Estimated by a model fitted to DFT

Formula  Space group  System  Functional  Result
3C-SiC  F-43m  N on C's site next to Ru on Si's site  ML-estimated HSE06  binding energy (positive if they attract) (N_C(+1) + Ru_Si(+1) → N_C–Ru_Si(+2)) -0.32 eV
baddeleyite-type HfO<sub>2</sub>  -  nearest-neighbor Re<sub>Hf</sub>–Ca<sub>Hf</sub> pair  ML-estimated HSE06  binding energy (positive if they attract) (Ca_Hf(0) + Re_Hf(+3) → Ca_Hf–Re_Hf(+3)) 0.18 eV